A fitted model's guesses for real and hypothetical materials (not first-principles results):

crystal & space group & method & electronic polarisability [Å³ per formula unit] \\
\hline
BaTb$_{2}$ZnO$_{5}$ & I4/mcm & ML-HSE & 15 \\
RbAsP$_{2}$S$_{7}$ & C2 & ML-r²SCAN+rVV10 and HSE06 & 40 \\
Zn$_{16}$Sn$_{8}$O$_{31}$Se & Cm & ML-HSE & 45 \\
Mn$_{2}$Bi$_{7}$SbSe$_{14}$ & P4$_{2}$/mmc & ML-HSE & 85 \\